ML-r2SCAN with spin–orbit coupling gives B12H14O2S [P-1] a magnitude of the conduction-band spin splitting of 0.0 meV.
ML-r2SCAN with spin–orbit coupling predicts that Mg8BeTe3O18 [C2/m] has a magnitude of the conduction-band spin splitting of 0.0 meV.
ML-r2SCAN with spin–orbit coupling gives SrGe7N10 [Pc] a magnitude of the conduction-band spin splitting of 0.0 meV.
ML-r2SCAN with spin–orbit coupling gives Hg2B12H12 [P21/c] a magnitude of the conduction-band spin splitting of 0.0 meV.
ML-r2SCAN with spin–orbit coupling predicts that KNaSrBr4 (potassium sodium strontium bromide) [P21/m] has a magnitude of the conduction-band spin splitting of 0.0 meV.
ML-r2SCAN with spin–orbit coupling predicts that BiGaSeO6 [P-31c] has a magnitude of the conduction-band spin splitting of 0.0 meV.
ML-r2SCAN with spin–orbit coupling gives Cs2ZnS2 (cesium zinc sulfide) [P21/c] a magnitude of the conduction-band spin splitting of 0.0 meV.
ML-r2SCAN with spin–orbit coupling predicts that Fr2CsF3 (francium cesium fluoride) [Cmcm] has a magnitude of the conduction-band spin splitting of 0.0 meV.